Values estimated by a neural network for materials that may not exist

[ML-r2SCAN] Ba3Y4O9 [R32]: unsigned hydrostatic piezo coefficient dh = 0.05 pC/N
[ML-r2SCAN+U shifted to the HSE06 gap] La3MoO7 [P212121]: photon energy hν at the 10 per micron onset of direct absorption = 3.39 eV
[ML-r2SCAN+rVV10] monoclinic BaBi3 [C2/m, no. 12]: elastic constant C13 = 20 GPa
[ML-r2SCAN+U+rVV10] trigonal Cl6LiVY [P-31c, no. 163]: effective mass of electrons in the (001) plane = 5.2 mₑ
[ML-r2SCAN] trigonal Hf2Pd3Rh6Zn13Zr12 [P-3m1, no. 164]: maximum ρλ over the transport axes = 33.0 ×10⁻¹⁶ Ω m²
[ML-r2SCAN+rVV10] Ir(001) in contact with trigonal boria-type B2O3(01−11) (remark: this method failed a lab check): adhesion work (no more than twice the surface energy of the metal) = 0.55 J/m²
[ML-r2SCAN+U] cubic Sr3NiNb2O9 (strontium nickel niobate) [P213, no. 198], for T = 300 K: percentage of κ_lat carried by phonon coherences = 31.4
[ML-r2SCAN] monoclinic CeFeGe3Si3Te5 [Pc, no. 7]: bulk-to-shear modulus ratio = 1.43